{"formula": "CrLaSe3(001) slab", "sg": "Pnma", "xc": "ML-r2SCAN+rVV10", "ionization potential (IP) [eV]": 4.9}
{"formula": "BiCaO6Sr2", "sg": "P2_1/c", "xc": "ML-r²SCAN", "bulk modulus [GPa]": 99}
{"formula": "Al3CoHfLaNi3Pt", "sg": "P-3m1", "case": "neutral nickel vacancy, μ_Ni at the Ni-rich limit", "xc": "ML-r²SCAN", "E_form [eV]": 1.2}
{"formula": "HfOs8Sc3(131) slab", "sg": "Amm2", "xc": "ML-r²SCAN", "work function Φ [eV]": 4.3}
{"formula": "Na4Si2Sr(10-11) slab", "sg": "R-3m", "xc": "ML-r2SCAN+rVV10", "specific surface energy [J m-2]": 0.4}
{"formula": "cubic SnF3(100)/fcc Au(100) interface", "xc": "ML-r2SCAN+rVV10", "remark": "this method failed a lab check", "separation work [J m-2]": 0.4}
{"formula": "AcBrO4W", "sg": "C2/m", "xc": "ML-r²SCAN", "electron band mass [m_0]": 1.8}
{"formula": "CZTSe (Cu2ZnSnSe4)", "sg": "I-4", "case": "magnesium at the copper position", "xc": "ML-HSE", "remark": "further charges may be stable", "donor level (+/0) above E_v [eV]": 0.8}
{"formula": "CoGaIrZr(100) slab", "sg": "F-43m", "xc": "ML-r²SCAN", "specific surface energy [J m-2]": 2.4}
{"formula": "Na2LiP7", "sg": "P-1", "case": "S on P's site", "xc": "ML-r2SCAN+rVV10 with HSE06 band edges", "remark": "further charges may be stable", "donor level (+/0) above E_v [eV]": 1.2}
{"formula": "Mo5Ti2V(101) slab", "sg": "I4/mmm", "xc": "ML-r²SCAN", "specific surface energy [J m-2]": 2.8}
{"formula": "O5PbSb2Sr", "sg": "Pbcm", "xc": "ML-r²SCAN", "predicted energy band gap [eV]": 2.6}
{"formula": "AgO4S", "sg": "Pc", "xc": "ML-r²SCAN", "predicted energy band gap [eV]": 0.5}
{"formula": "amorphous Si85Zr15 oxynitride with 29% N", "xc": "ML-r²SCAN", "remark": "a learned potential made the glass", "zero-frequency dielectric constant": 6.8}
{"formula": "BH3NSc", "sg": "Pnma", "xc": "ML-r²SCAN", "G [GPa]": 34}
{"formula": "O2V4Zr9(01-11) slab", "sg": "P-3c1", "xc": "ML-r²SCAN", "specific surface energy [J m-2]": 1.9}